Wherever a method is named below, the value is a machine-learned estimate of what it would give, not a calculation or measurement. Some random noise has been added.

The predicted pair binding strength (energy by which the neutral pair lies below its separate neutral constituents) for the Na_i defect and Sb occupying one Si site on neighbouring sites in Si3N4 (P63/m), using surrogate HSE06, is about 1.11 eV.
Modelling the 1NN complex of a single Ti interstitial with the Fe interstitial in Si (Fd-3m) (remark: all defects neutral) with surrogate HSE06, one finds that the defect-defect binding energy is 1.18 eV.
For Au(001)/W2B(101) (CuAl2 structure) with 2.5 atoms of F per square nanometre between film and substrate (remark: this method has passed no lab check, and failed one on pairs that react), we find the surrogate r2SCAN+rVV10 relaxed work of separation (impurity left on the energetically preferred surface) to be about 2.3 J/m2.
For the HfGe2/Ge(001) heterointerface hosting Se on the Ge sublattice (remark: an idealized interface), the best-site segregation energy at the surrogate r2SCAN level of theory is -3.58 eV.
We consider an added Ti atom on top of the layer and one Be atom in place of a host Mo atom in adjacent positions in the monolayer MoS2 lattice, for which the surrogate HSE06 pairing energy (isolated neutral defects minus neutral pair, positive if bound) is about 5.2 eV.
For a vacancy adjacent to the Sr-on-Ge substitution in germanium (remark: all defects neutral), the surrogate HSE06 binding energy is 3.1 eV.
Question: For the 1NN complex of one Cl atom in an interstitial position with F at a site normally held by O in BeO, what is the pair binding energy (energy of the isolated neutral defects minus that of the neutral pair) in surrogate HSE06? Answer: 5.37 eV.
With surrogate HSE06, the defect-pair binding energy (all species neutral, positive for attraction) for an interstitial Ag atom adjacent to interstitial Mn in zinc-blende CdTe is 0.6 eV.
We report the surrogate r2SCAN impurity-modified work of separation for OsO2(110) (rutile structure) covered first with a sheet density of 8.3e14 F atoms per cm² and then with Ru(0001) (remark: not checked against measurements) as about 1.03 J/m².
In the surrogate r2SCAN+rVV10 description of a film of TiN(001) on FeSi-type CoSi(001) with 2.6 atoms/nm² of Si at the interface (remark: this method has passed no lab check, and failed one on pairs that react), the relaxed interfacial work of separation is about 1.45 J/m2.
Surrogate HSE06 puts the pair binding energy (neutral charge states, negative if unbound) for a complex of B occupying one Ge site and an extra vanadium atom between lattice sites at nearest-neighbour separation in SiGe (F-43m) at 1.12 eV.
Surrogate HSE06 | monoclinic ZrO2 containing an extra Zr atom between lattice sites and the Fe-on-Zr substitution as nearest neighbours | neutral-state binding energy | 8.6 eV
This section concerns TiO2(110) (rutile structure) coated with Ni(001), with 11.8 atoms of Al per square nanometre at the boundary (remark: this method failed a lab check: a work of adhesion's change between two substrates), whose work of adhesion (energy per area to part the interface into relaxed surfaces, leaving the impurity where the energy is lower) in surrogate r2SCAN+rVV10 is 2.4 J/m2.
